Machine-learning estimates, not calculations

formula  theory  remark  work of separation [J/m²]
Pm-3m NiAl(110) on P-43m Cu3TaTe4(100)  ML-predicted r²SCAN+rVV10  this method failed a lab check: work of separation  0.9
bcc Nb (100)/C40 TaGe₂ (101̄1) junction  ML-predicted r²SCAN+rVV10  -  3.8
hexagonal LaZn₅ (101̄0)/chalcopyrite MgGeAs₂ (110) junction  ML-predicted r²SCAN+rVV10  this method failed a lab check: work of separation  2
bcc Mo (111)/rhombohedral RbErS₂ (0001) junction  ML-predicted r²SCAN+rVV10  this method failed a lab check: work of separation  0.4
cubic InP (110)/tetragonal AgLaOS (102) junction  ML-predicted r²SCAN+rVV10  -  0.8
interface between Pd (001) and Hf-terminated HfB₂ (0001) (aluminium diboride structure)  ML-predicted r²SCAN+rVV10  this method has passed no lab check, and failed one on pairs that react  5.9
C15 LuIr₂ (100)/orthorhombic NiSi (001) junction  ML-predicted r²SCAN+rVV10  -  4.6
tetragonal Sn (101)/A15 Nb₃Au (110) junction  ML-predicted r²SCAN+rVV10  -  3.4
cubic BeS (100)/orthorhombic Na₂PtO₂ (010) junction  ML-predicted r²SCAN+rVV10  -  1.5
monoclinic HfTe₃ (001)/cubic ZrO₂ (111) junction  ML-predicted r²SCAN+rVV10  this method failed a lab check: work of separation  0.3
rock-salt LaBi (100)/cubic antiperovskite Ca₃PN (100) junction  ML-predicted r²SCAN+rVV10  this method failed a lab check: work of separation  1.3
P-6m2 GaSe(0001) on Cmcm Ta3N5(001)  ML-predicted r²SCAN+rVV10  -  0.4
orthorhombic PtGe (001)/tetragonal Cu₂CdSiTe₄ (103) junction  ML-predicted r²SCAN+rVV10  this method failed a lab check: work of separation  1.1
P63/mmc Zr2InN(0001) on R-3m PdCoO2(01-15)  ML-predicted r²SCAN+rVV10  -  4.5
hexagonal Ti₂InN (0001)/orthorhombic YAlO₃ (110) junction  ML-predicted r²SCAN+rVV10  this method failed a lab check: work of separation  2.4
hexagonal LaZn₅ (112̄1)/cubic NiAl (110) junction  ML-predicted r²SCAN+rVV10  -  2.4
Pmmn RuB2(100) on Pnma Co2Si(001)  ML-predicted r²SCAN+rVV10  -  4.1
hexagonal Co (0001)/cubic CsH (100) junction  ML-predicted r²SCAN+rVV10  this method failed a lab check: work of separation  0.4
Fm-3m Au(100) on P6/mmm AlB2(10-11)  ML-predicted r²SCAN+rVV10  -  2.4
orthorhombic Nb₂C (201)/hexagonal Sm (0001) junction  ML-predicted r²SCAN+rVV10  -  3.3
cubic Nb₃Sn (110)/pyroxene-type BiGaO₃ (001) junction  ML-predicted r²SCAN+rVV10  this method failed a lab check: work of separation  2.3
In(101) on IrO2(101) (rutile structure)  ML-predicted r²SCAN+rVV10  this method has passed no lab check, and failed one on pairs that react  2.3
cubic GaSb (110)/tetragonal CdGeAs₂ (101) junction  ML-predicted r²SCAN+rVV10  -  0.7
β-Mo₂N (001)/trigonal Ta₂C (011̄1) junction  ML-predicted r²SCAN+rVV10  -  4.2
Co(0001) on Pd-ended PdCoO2(0001) (delafossite structure)  ML-predicted r²SCAN+rVV10  this method has passed no lab check, and failed one on pairs that react  4.9
cubic Ta₃Al₂C (100)/scheelite CaWO₄ (112) junction  ML-predicted r²SCAN+rVV10  this method failed a lab check: work of separation  1.7
cubic TaC (100)/Pu2C3-type Y₂C₃ (100) junction  ML-predicted r²SCAN+rVV10  -  1.8
tetragonal Cu₂HgSiTe₄ (001)/TiO₂ (100) (P4₂/mnm) junction  ML-predicted r²SCAN+rVV10  -  0.4
hexagonal Nb₅N₆ (0001)/half-Heusler ZrCoBi (100) junction  ML-predicted r²SCAN+rVV10  this method failed a lab check: work of separation  2.1
P42/mnm ZnF2(110) on R-3m CuInO2(01-12)  ML-predicted r²SCAN+rVV10  -  0.7
fcc Cu (111)/L12 ScRh₃ (110) junction  ML-predicted r²SCAN+rVV10  -  3.4
V(110) on N-ended Ti3AlN(111) (antiperovskite structure)  ML-predicted r²SCAN+rVV10  this method has passed no lab check, and failed one on pairs that react  5.1